Neural-network predictions (not simulated directly).

| compound | functional | remark | W_sep [J m-2] |
|---|---|---|---|
| N-terminated tungsten carbide-structured TaN(101̄2)–Rh(111) interface | ML-r²SCAN+rVV10 | this method failed a lab check | 2.77 |
| LaInO₃(010)–Mo(110) interface | ML-r²SCAN+rVV10 | this method failed a lab check | 3.09 |
| Zn(0001) on Sr2TiO4(001) (K2NiF4 structure) | ML-r²SCAN+rVV10 | this method failed a lab check | 0.84 |
| C-terminated MoC(0001)–Rh(111) interface | ML-r²SCAN+rVV10 | this method failed a lab check | 6.02 |